Surrogate-model predictions

Calculations on C on the O sublattice with a single Mg vacancy as its nearest neighbour in rock-salt MgO with surrogate HSE06 yield an energy released by the reaction C_O(+6) + v_Mg(-1) → C_O–v_Mg(+5) of 4.84 eV.
Calculations on sodium at an aluminum site paired with a copper interstitial in α-Al2O3 with estimated HSE06 yield a binding energy at E_F = the valence band's top of 0.19 eV.
Calculations on a Cr atom at an interstitial site beside La at a Hf site in HfO2 (Pca21) with ML-estimated HSE06 yield a binding energy of the pair in charge state -2 of 0.3 eV.
Calculations on a nearest-neighbor pair of a vacant gallium site and a vacancy on the gallium site in wurtzite GaN with ML-estimated HSE06 yield a Fermi-level-dependent binding energy at the conduction band's bottom of -2.71 eV.
Calculations on a nearest-neighbor pair of gallium replacing a carbon atom and a beryllium atom occupying a carbon site in C (Fd-3m) with ML-predicted HSE06 yield a binding energy (Fermi level at mid-gap) of 1.86 eV.
With surrogate HSE06, we obtain for W on Ga's site next to a vacancy of As in zinc-blende GaAs a stabilization energy of the pair in W_Ga(+1) + v_As(-1) → W_Ga–v_As(0) of 1.46 eV.
With ML-estimated HSE06, we obtain for a nearest-neighbor pair of strontium substituting for aluminum and boron in place of one aluminum atom in wurtzite AlN a neutral-state association energy of 1.07 eV.
With ML-predicted HSE06, we obtain for a F atom at an interstitial site next to interstitial N in Ge-I a pair binding energy (F_i(-1) + N_i(+1) → F_i–N_i(0)) of 1.32 eV.